Approximate values from a learned model

When Ge$_{0.36}$Se$_{0.36}$Te$_{0.16}$Sb$_{0.12}$ glass is calculated with ML-r²SCAN+rVV10 (remark: a learned potential made the glass), the dens. is 5.11 g/cm3.
When amorphous Fe85Nb15 oxide is calculated with ML-r²SCAN+rVV10 (remark: a learned potential made the glass), the dens. is 5.08 g/cm3.
When Zn$_{0.51}$Ga$_{0.36}$Te$_{0.13}$O$_{1.31}$ glass is calculated with ML-r²SCAN+rVV10 (remark: a learned potential made the glass), the dens. is 5.39 g/cm3.
When amorphous Ti61Hf28Zr7Al4 oxide is calculated with ML-r²SCAN+rVV10 (remark: a learned potential made the glass), the dens. is 5.70 g/cm3.
When Zr$_{0.37}$Ta$_{0.34}$Si$_{0.19}$Ti$_{0.1}$O$_{2.17}$ glass is calculated with ML-r²SCAN+rVV10 (remark: a learned potential made the glass), the dens. is 5.58 g/cm3.
We ran ML-r²SCAN on Mo$_{0.85}$Co$_{0.1}$W$_{0.05}$ glass (remark: a learned potential made the glass) and found that its dens. is 10.36 g/cm3.
We ran ML-r²SCAN+rVV10 on Al$_{0.7}$Mg$_{0.27}$Si$_{0.03}$O$_{1.38}$ glass (remark: a learned potential made the glass) and found that its dens. is 3.03 g/cm3.
We ran ML-r²SCAN+rVV10 on Zr$_{0.56}$W$_{0.44}$O$_{2.44}$ glass (remark: a learned potential made the glass) and found that its dens. is 5.69 g/cm3.